NiBi6TeRu11O60 (P-1), Co_O by ML-r2SCAN with HSE06 band edges (remark: further charges may be stable) → trap level Et − Ev (0/-) 1.8 eV
Si6As8Se3 (P-6) by ML-r2SCAN+rVV10 → bulk modulus K 28 GPa
ZnGeAsP (Cc), Mn_Zn by ML-HSE06 (remark: further charges may be stable) → trap level Et − Ev (0/-) 1.4 eV
ScIr2/Si(110) Schottky contact, with Er segregated at the interface by ML-r2SCAN with HSE06 band edges (remark: this method failed a lab check; 4f levels left out) → Schottky barrier height for electrons 0.5 eV
Co2Si/InAs(100) Schottky contact by ML-r2SCAN → interface energy E_int 1.5 J/m²
In3ZrCl7 (P1) by ML-r2SCAN and r2SCAN+rVV10 → static εr 23
Tc3Cd on a-Al2O3 by ML-r2SCAN (remark: a learned potential made the glass; this method failed a lab check) → effective work function of the metal on the dielectric 4.0 eV
V2Ca3Al (Cmmm) by ML-r2SCAN → formation enthalpy 0.1 eV per atom
Pb3SiO5 (P21) by ML-r2SCANh → static εr 19
MnS2Br2 (C2/m) by ML-r2SCAN+rVV10 (remark: without LO-TO splitting) → highest optical phonon frequency at Γ 547 cm^-1
Th2Co3Si (P63/mmc), Co–Si antisite pair, charge: 0 by ML-r2SCAN → total energy change on exchanging the positions of two nearby atoms 1.5 eV
Ca2MgO3 (P-3m1), Li_Mg by an ML model of the study of a defect (r2SCAN, against HSE06's band edges, with one trapped carrier's self-interaction removed) (remark: further charges may be stable) → energy of formation of the defect with the Fermi energy at the gap centre, in the growth limit that favours it -0.7 eV
amorphous Ge44Te36Se20 by ML-r2SCAN+rVV10 (remark: a learned potential made the glass) → elastic modulus (E) 26 GPa
(001) Hf2Zn surface (I4/mmm) by ML-r2SCAN+rVV10 → surface energy σ 2.0 J/m²
Pd2Ge on GaN(000-1) by ML-r2SCAN → interface energy E_int 1.8 J/m²
amorphous Sn40Si37Sb14Ga9 oxide by ML-r2SCAN+rVV10 (remark: a learned potential made the glass) → formation energy per atom -2.1 eV per atom
In2SiP3 (C2/m) by ML-r2SCAN+D4 → κL (avg., isotopically pure, 300 K, r2SCAN-BTE) 12 W/m-K
PdCoO2/CdZnTe2(110) Schottky contact by ML-r2SCAN → interface energy E_int -1.1 J/m²
SrAl2S4 (Fddd), La_Sr, growth conditions most conducive to defect formation by ML-r2SCAN with HSE06 band edges (remark: further charges may be stable) → formation energy (EF = Eg/2) -0.3 eV
(01-11) Mn7B3Se6 surface (P-3m1) by ML-r2SCAN+rVV10 → vacuum work function 4.7 eV
P3121 IrGe4(0001) on P21 HfZrO4(001) [ferroelectric hafnia (100)] by ML-r2SCAN+rVV10 with HSE06 band edges (remark: this method failed a lab check) → Schottky barrier height for electrons 1.4 eV
Zn2SiO4-IV, Ga_Si by an ML model of the study of a defect (r2SCAN, against HSE06's band edges) (remark: further charges may be stable) → energy of formation of the defect with the Fermi energy at the gap centre, in the growth limit that favours it 1.7 eV
KLiF2 (Cmcm), F vacancy by ML-HSE06 (remark: further charges may be stable) → trap level Et − Ev (+/0) 6.8 eV
cubic CaO(100) with a cubic CdTe(110) overlayer by ML-r2SCAN+rVV10 (remark: this method failed a lab check) → work of interfacial separation 0.3 J/m²
Sc2CdSe4 (Fd-3m) by ML-HSE06 → estimated VBM–CBM gap 1.3 eV
(312) Y4SnSb2 surface (I-42d) by ML-RPBE → ΔE_N (RPBE) -2.3 eV
Sn2Au5 (C2/m) by ML-r2SCAN → bulk modulus K 96 GPa
Sc4TiSn2O12 (Pm) by ML-r2SCAN+U → G 83 GPa
NbMoO4 (C2/m) by ML-r2SCAN+U, with HSE06's ε∞ → static εr 16
(10-11) Ba2CuZn2P3 surface (P63/mmc) by ML-r2SCAN+rVV10 → surface energy σ 0.8 J/m²
P63/mmc Pt2B(0001) on Pnma SnSe(100) by ML-r2SCAN+rVV10 with HSE06 band edges (remark: this method failed a lab check) → Schottky barrier height for electrons 0.3 eV
Sc4Ir2Ag (R-3m) by ML-r2SCAN → formation enthalpy -0.8 eV per atom